Approximate values: calculated results with some random noise added.

For a system consisting of a film of RuSi (110) [P2_13] on Ca3PN (110) [Pm-3m], the approximate r2SCAN+rVV10 with HSE06 band edges conduction band offset E_c(RuSi) − E_c(Ca3PN) is -0.55 eV.
Approximate r2SCAN+rVV10 with HSE06 band edges puts the conduction band offset E_c(MgAl2O4) − E_c(CsPbCl3) for Fd-3m MgAl2O4(110) on Pm-3m CsPbCl3(110) at 3.4 eV.
The approximate r2SCAN+rVV10 with HSE06 band edges result for the conduction band offset E_c(GaSe) − E_c(AlNbO4) of a film of GaSe (0001) [P-6m2] on AlNbO4 (20-1) [C2/m] is -1.56 eV.
What does approximate r2SCAN+rVV10 with HSE06 band edges give for the conduction band offset E_c(CdCN2) − E_c(Ag2ZnSiO4) of a film of CdCN2 (01-12) [R-3m] on Ag2ZnSiO4 (010) [Pc]? 1.85 eV.
Based on approximate r2SCAN+rVV10 with HSE06 band edges, the conduction band offset E_c(HfO2) − E_c(BaTiO3) for a film of HfO2 (100) [P4_2/nmc] on BaTiO3 (11-20) [R3m] is estimated at 1.76 eV.
